| Formula | Functional | Remark | Unrelaxed work of separation [J/m²] |
|---|---|---|---|
| W3Ga/HfSiO4 | ML-r2SCAN meta-GGA | a learned potential made the glass | 0.82 |
| Al3Si/HfO2 | ML-r2SCAN meta-GGA | a learned potential made the glass | 2.27 |
| Ba3Cd/Al2O3 | ML-r2SCAN meta-GGA | a learned potential made the glass | 2.36 |
| crystalline MoTiC2/Al2O3 | ML-r2SCAN meta-GGA | a learned potential made the glass | 0.94 |
| largely disordered AuRu/HfO2 | ML-r2SCAN meta-GGA | a learned potential made the glass | 1.11 |
| crystalline MoTaN2/HfO2, interfacial oxygen 2 nm⁻² | ML-r2SCAN meta-GGA | a learned potential made the glass | 3.68 |
| Bi3Nb/Al2O3, interfacial oxygen 2 nm⁻² | ML-r2SCAN meta-GGA | a learned potential made the glass | 0.99 |
| CrMn on amorphous Al2O3 | ML-r2SCAN meta-GGA | a learned potential made the glass | 2.41 |
| crystalline Ir3Os/ZrO2, interfacial oxygen 2 nm⁻² | ML-r2SCAN meta-GGA | a learned potential made the glass | 1.87 |
| Ir3Mg on amorphous HfSiO4 | ML-r2SCAN meta-GGA | a learned potential made the glass | 1.64 |
| Ca3Cr/ZrO2 | ML-r2SCAN meta-GGA | a learned potential made the glass | 3.54 |
| crystalline AlIr/Al2O3 | ML-r2SCAN meta-GGA | a learned potential made the glass | 2.40 |
| Ga3Ag/Al2O3 | ML-r2SCAN meta-GGA | a learned potential made the glass | 0.62 |
| crystalline W3HfC4 on amorphous Al2O3 | ML-r2SCAN meta-GGA | a learned potential made the glass | 1.38 |
| crystalline VZrC2/HfO2 | ML-r2SCAN meta-GGA | a learned potential made the glass | 1.62 |
| Mo3Lu/ZrO2, interfacial oxygen 4.5 nm⁻² | ML-r2SCAN meta-GGA | a learned potential made the glass | 3.93 |